Estimated by a model fitted to DFT

[ML-estimated r2SCAN+rVV10] Pm-3m TbZn(100) on Immm K2PtS2(001) (remark: this method failed a lab check: work of separation): work of separation = 1.17 J/m²
[ML-estimated r2SCAN+rVV10] 1T'-MoTe2(001)/BaAu2O4(112) stack (remark: this method failed a lab check: work of separation): work of separation = 1.07 J/m²
[ML-estimated r2SCAN+rVV10] PtGe(001)/NaBr(100) stack (remark: this method failed a lab check: work of separation): work of separation = 0.29 J/m²
[ML-estimated r2SCAN+rVV10] Ge3N4(10-10)/MgAl2O4(110) stack: work of separation = 2.41 J/m²
[ML-estimated r2SCAN+rVV10] P4/mmm NbIr(110) on C2/c Cu6Sn5(001): work of separation = 3.26 J/m²
[ML-estimated r2SCAN+rVV10] P63mc ZnO(11-20) on P21/m ZrS3(001): work of separation = 0.37 J/m²
[ML-estimated r2SCAN+rVV10] Pm-3n Nb3Sn(100) on P63/mmc Sr(0001): work of separation = 1.84 J/m²
[ML-estimated r2SCAN+rVV10] P-3m1 Ti2O(0001) on Pca21 ZrO2(110) (remark: this method failed a lab check: work of separation): work of separation = 3.07 J/m²
[ML-estimated r2SCAN+rVV10] Hf5Te4(110)/WN(0001) stack: work of separation = 3.14 J/m²
[ML-estimated r2SCAN+rVV10] IrO2(101)/NiGe(001) stack: work of separation = 2.05 J/m²
[ML-estimated r2SCAN+rVV10] Al(100)/Ta2Se3(10-1) stack: work of separation = 0.63 J/m²
[ML-estimated r2SCAN+rVV10] BaMoO3(111)/SrTl(111) stack: work of separation = 2.09 J/m²
[ML-estimated r2SCAN+rVV10] CuMnAs(001)/BaMoO3(100) stack: work of separation = 1.9 J/m²
[ML-estimated r2SCAN+rVV10] I41md NbP(001) on P3221 SiO2(01-11) (remark: this method failed a lab check: work of separation): work of separation = 2.99 J/m²
[ML-estimated r2SCAN+rVV10] NiB(010)/RuSi(100) stack (remark: this method failed a lab check: work of separation): work of separation = 3.23 J/m²
[ML-estimated r2SCAN+rVV10] CrSb(10-10)/SrPd2(100) stack: work of separation = 1.93 J/m²
[ML-estimated r2SCAN+rVV10] Na2Se(111)/Rb2S(111) stack: work of separation = 0.28 J/m²
[ML-estimated r2SCAN+rVV10] tetragonal HfO2(100)/BaSb2O6(10-12) stack: work of separation = 2.06 J/m²
[ML-estimated r2SCAN+rVV10] RuAl(100)/SrS2(112) stack (remark: this method failed a lab check: work of separation): work of separation = 3.19 J/m²
[ML-estimated r2SCAN+rVV10] HoRh(110)/PrCuS2(001) stack (remark: this method failed a lab check: work of separation): work of separation = 1.8 J/m²
[ML-estimated r2SCAN+rVV10] HoRh(111)/BaSnO3(100) stack (remark: this method failed a lab check: work of separation): work of separation = 3.13 J/m²
[ML-estimated r2SCAN+rVV10] Cu3Au(110)/Co2Si(100) stack: work of separation = 3.94 J/m²
[ML-estimated r2SCAN+rVV10] perovskite CaSnO3(001)/LiBr(110) stack: work of separation = 1.13 J/m²
[ML-estimated r2SCAN+rVV10] PrHg(110)/hexagonal La(0001) stack: work of separation = 1.77 J/m²